amorphous Fe-H-Si (26 at.% H and 20 at.% Si, balance Fe, 2.412 g/cc)
functional: ML-r²SCAN+rVV10
remark: a learned potential made the glass
Young modulus: 191 GPa

AuBa2Ga3Se4 (space group P-4m2), neutral V_Au, at the Au-rich extreme
functional: ML-r²SCAN
E_form: 0.1 eV

amorphous Si81Zn19 oxynitride with 45% N
functional: ML-r²SCAN with HSE06's shift
remark: a learned potential made the glass; this method failed a lab check
predicted optical band gap (Tauc): 4.4 eV

amorphous tantalum titanium niobium oxide (Ta0.41Ti0.37Nb0.22O2.315)
functional: ML-r²SCAN with HSE06's shift
remark: a learned potential made the glass; this method failed a lab check
predicted optical band gap (Tauc): 4.2 eV

BeCl2FK (space group Pnma)
functional: ML-HSE
predicted electronic band gap: 7.3 eV

C18H24Ag6NiSe4 (space group C2)
functional: ML-r²SCAN+rVV10
average electron effective mass: 4 m0

Mg2Ge (space group Fm-3m), Li on Mg's site, in the growth that favours it most
functional: ML-r²SCAN with HSE06 band edges
remark: further charges may be stable
energy of defect formation with the Fermi level at the gap centre: 0.0 eV

Ag2CdGeSe3Te (space group Cm), Ti_Ag
functional: an ML model of the study of a defect (r²SCAN+rVV10, against HSE06's band edges)
remark: further charges may be stable
defect formation energy for a midgap Fermi level, minimized over the allowed atomic chemical potentials: 2.1 eV

BaPr2Se4 (space group P31c), (11-20) surface
functional: an ML model of the study of adsorption in HSE06 (starting from r²SCAN+rVV10's structures)
Ead of S using HSE06: -0.4 eV

As10Rh16Zn9Zr6 (space group Fm-3m), (111) surface
functional: ML-r²SCAN
r2SCAN-calculated hydrogen adsorption energy ΔE_H: -0.8 eV

Rh (space group Fm-3m), dilute Ir solute
functional: ML-r²SCAN
enthalpy of dissolution of the solute from its elemental form: 0.0 eV

B5Br2H9TeZr (space group R3m)
functional: ML-r²SCAN
r2SCAN-calculated ε_inf: 4.6